Ti2MnSi3 in P63/mmc by ML-DFT (r2SCAN) -> resistivity times mean free path 24.0 ×10⁻¹⁶ Ω m²